Task: estimate the ML-r²SCAN+U result for Na3Cr3TiO8 [#166].
Answer: single-crystal elastic constant C44 55.1 GPa

Task: estimate the ML-r2SCAN meta-GGA result for LaMn2H2B [#111].
Answer: single-crystal elastic constant C44 61.9 GPa